Surrogate-model predictions

We ran estimated r2SCAN+rVV10 on a TiN(100) [Fm-3m]/Lu2Ti2O7(100) [Fd-3m] stack (remark: this method failed a lab check: work of separation) and found that its ideal work of separation is 1.27 J/m².
When a ZnAl2O4(100) [Fd-3m]/BiOCl(001) [P4/nmm] stack is calculated with estimated r2SCAN+rVV10, the ideal work of separation is 0.81 J/m².
When P4/mmm FePt(001) on Pm-3m TiTc(100) is calculated with estimated r2SCAN+rVV10, the ideal work of separation is 4.99 J/m².
When a CuAu3(111) [Pm-3m]/Cr2O3(0001) [R-3c] stack is calculated with estimated r2SCAN+rVV10 (remark: this method failed a lab check: work of separation), the ideal work of separation is 1.44 J/m².
When a Nb3Pt(100) [Pm-3n]/Na(100) [Im-3m] stack is calculated with estimated r2SCAN+rVV10, the ideal work of separation is 1.45 J/m².
When Pnma PtGe(001) on Pbcn FeAl3Si2(001) is calculated with estimated r2SCAN+rVV10, the ideal work of separation is 2.76 J/m².
We ran estimated r2SCAN+rVV10 on a Cr(100) [Im-3m]/Ca2Si(100) [Pnma] stack (remark: this method failed a lab check: work of separation) and found that its ideal work of separation is 1.35 J/m².
When a MgAu(100) [Pm-3m]/CuPN2(110) [I-42d] stack is calculated with estimated r2SCAN+rVV10 (remark: this method failed a lab check: work of separation), the ideal work of separation is 2.24 J/m².
When a MgCu2(111) [Fd-3m]/CaZnF4(101) [I4_1/a] stack is calculated with estimated r2SCAN+rVV10 (remark: this method failed a lab check: work of separation), the ideal work of separation is 1.91 J/m².
When Pm-3m BaMoO3(100) on Pm-3m SrTiO3(100) is calculated with estimated r2SCAN+rVV10 (remark: this method failed a lab check: work of separation), the ideal work of separation is 2.89 J/m².
When P63/mmc Ti(10-10) on Pmn21 Cu2MgSiS4(010) is calculated with estimated r2SCAN+rVV10 (remark: this method failed a lab check: work of separation), the ideal work of separation is 2.4 J/m².
When a CaSnO3(10-14) [R-3]/TlBr(110) [Pm-3m] stack is calculated with estimated r2SCAN+rVV10, the ideal work of separation is 0.84 J/m².